formula & space group & theory & ε$_∞$ \\
\hline
strontium lead sulfide Sr$_3$PbS$_4$ & R$\bar{3}$m & ML-hybrid DFT (HSE06) & 5.43 \\
GdTlSeOF2 & P2 & ML-DFT (r2SCAN) & 5.41 \\